Surrogate-model predictions for materials that may not exist (not simulated directly)

We ran ML-r2SCAN on Zr2TiSe3 (space group P4mm) and found that its bulk modulus K is 108 GPa.
When MgAg3Al (space group P21/c) is calculated with ML-r2SCAN, the bulk modulus K is 88 GPa.